{"formula": "AlCoTeO6", "sg": "P-1, no. 2", "xc": "ML-HSE06 hybrid DFT", "predicted band gap [eV]": 3.13}
{"formula": "melt-quenched amorphous Si0.69Mg0.31O1.69", "xc": "ML-HSE06 hybrid DFT", "remark": "a learned potential made the glass", "predicted gap with tail states [eV]": 5.53}
{"formula": "Cu(001)/LaInO3(100) interface", "xc": "ML-r²SCAN+rVV10 with HSE06 band edges", "electron barrier [eV]": 1.48}
{"formula": "Ta(110)/LiNbO3(11−20) interface", "xc": "ML-r²SCAN+rVV10", "remark": "this method failed a lab check", "work of separation [J/m²]": 2.73}
{"formula": "KTaO3/LaAl0.5Sc0.5O3, strained to GdScO3 (001)", "xc": "an ML model of a dielectric-dependent hybrid with spin–orbit coupling", "remark": "this method failed a lab check", "electron barrier from the first layer into the second [eV]": 2.68}
{"formula": "Li6PdBr5Cl3", "sg": "P212121, no. 19", "xc": "ML-r2SCAN meta-GGA", "bulk modulus [GPa]": 17.6}
{"formula": "CsHP2O6", "sg": "P1", "case": "(001) surface, from the bulk band edges", "xc": "ML-r2SCAN meta-GGA", "ionization energy [eV]": 7.10}
{"formula": "PdBi2/single-layer PdSe2 junction", "xc": "ML-r²SCAN+rVV10", "unrelaxed work of separation [J/m²]": 0.44}
{"formula": "Mg12WPt6", "sg": "R-3", "xc": "ML-r2SCAN meta-GGA", "plasma frequency [eV]": 3.06}
{"formula": "Zr3CrCo2Mo3", "sg": "P-42m", "case": "(001) surface", "xc": "an ML model of the study of adsorption in HSE06+D4 (starting from r²SCAN's structures)", "adsorption energy of CO by HSE06+D4 [eV]": -3.35}
{"formula": "LiPdGe", "sg": "P63/mmc, no. 194", "xc": "ML-r2SCAN meta-GGA", "plasma frequency [eV]": 6.76}
{"formula": "La2GeSe", "sg": "I-42d, no. 122", "case": "dysprosium substituting for lanthanum (DyLa), in the growth regime where the defect forms most readily", "xc": "ML-r²SCAN with HSE06 band edges", "remark": "further charges may be stable", "formation energy with Fermi level in mid gap [eV]": 0.36}